Surrogate-model predictions for known or invented materials (not simulated directly):

ML-DFT (r2SCAN) predicts that B$_4$LiO$_7$Rb in No. 43 has a hole mass of 9.9 m_e. ML-r2SCAN with hybrid band edges predicts that Hf$_{0.6}$Y$_{0.4}$O$_{1.8}$ on a GaAs substrate (remark: a learned potential made the glass; this method failed a lab check) has an electron barrier of 2.05 eV. ML-r2SCAN+rVV10 gives Ca2(CN2)Br2 in C2/m a mean electron effective mass of 0.75 m_e. ML-DFT (r2SCAN) gives amorphous Si42Al35Sr23 oxynitride with 20% N (remark: a learned potential made the glass) a formation energy of -2.70 eV/atom.